ML estimates.

ML-r²SCAN+U shifted to the HSE06 gap run on Mg7ZnO8 (space group P4/mmm) finished: no(589 nm) = 1.74